Q: What does ML-r²SCAN, quasi-harmonic to first order give for Zr3NbNi4Ge5 [P4mm]?
A: The r²SCAN orientation-averaged coefficient of linear thermal expansion at 300 K is 9.6 10⁻⁶/K.

Task: estimate the ML-r²SCAN result for ScAl7V12Sb2Pt2 [P1].
Answer: average linear thermal expansion coefficient at 300 K 9.5 10⁻⁶/K

Q: What does ML-r²SCAN, quasi-harmonic to first order give for Ta3V9Bi2Sb2 [No. 1]?
A: The r²SCAN orientation-averaged coefficient of linear thermal expansion at 300 K is 8.4 10⁻⁶/K.

Task: estimate the ML-r²SCAN result for C15H10Br2O [No. 4].
Answer: average linear thermal expansion coefficient at 300 K 21.8 10⁻⁶/K

Task: estimate the ML-r²SCAN result for Sr3BN3 [P4/mmm].
Answer: average linear thermal expansion coefficient at 300 K 13.2 10⁻⁶/K

Q: What does ML-r²SCAN, quasi-harmonic to first order give for Y7ScNb8O32 [No. 5]?
A: The r²SCAN orientation-averaged coefficient of linear thermal expansion at 300 K is 9.6 10⁻⁶/K.

Task: estimate the ML-r²SCAN, quasi-harmonic to first order result for Cs3PdPtSeO7 [No. 2].
Answer: r²SCAN orientation-averaged coefficient of linear thermal expansion at 300 K 20.6 10⁻⁶/K

Task: estimate the ML-r²SCAN, quasi-harmonic to first order result for Nb6Ni18Ge11 [Immm].
Answer: r²SCAN orientation-averaged coefficient of linear thermal expansion at 300 K 10.3 10⁻⁶/K

Q: What does ML-r²SCAN give for Y2ZnSn6P6O30 [No. 12]?
A: The average linear thermal expansion coefficient at 300 K is 4.7 10⁻⁶/K.

Q: What does ML-r²SCAN, quasi-harmonic to first order give for CeTh7O16 [No. 225]?
A: The r²SCAN orientation-averaged coefficient of linear thermal expansion at 300 K is 9.0 10⁻⁶/K.

Q: What does ML-r²SCAN give for Ru3Ge [Pnma]?
A: The average linear thermal expansion coefficient at 300 K is 8.7 10⁻⁶/K.

Q: What does ML-r²SCAN give for ScZn [No. 221]?
A: The average linear thermal expansion coefficient at 300 K is 13.0 10⁻⁶/K.